Approximate values: calculated results with some random noise added.

In the approximate DFT-r2SCAN description of B incorporated on Al or Ga sites at the Al₀.₅Ga₀.₅As/GaAs(001) heterojunction interface (0.78×10¹⁴ atoms/cm²), the segregation energy (from the interior of GaAs) is about 0.01 eV.
Q: What is the approximate DFT-HSE06 segregation energy (from the interior of In0.5Al0.5P) for Cu as an interstitial at the interface of In0.5Al0.5P on In0.5Ga0.5P(001) (1.55×10¹⁴ per cm²)? A: about -0.02 eV.
Method: approximate DFT-r2SCAN; property: segregation energy (from the interior of Si0.75Ge0.25); structure: Se in place of Ge or Si at the interface of Si0.75Ge0.25 on Si(001) (0.84×10¹⁴ per cm²) (remark: the alloy is an ordered stand-in); value: 0.08 eV.
Question: For Cu_i at the In₀.₅Al₀.₅As/In₀.₅Ga₀.₅As(001) heterointerface (1.44×10¹⁴ atoms/cm²), what is the segregation energy (from the interior of In0.5Al0.5As) in approximate DFT-HSE06? Answer: 0.0 eV.
Entry for Be incorporated on Al or Ga sites at the Al₀.₂₅Ga₀.₇₅As/GaAs(001) heterojunction interface (1.56×10¹⁴ atoms/cm²): approximate DFT-r2SCAN segregation energy (from the interior of Al0.25Ga0.75As) = -0.11 eV.
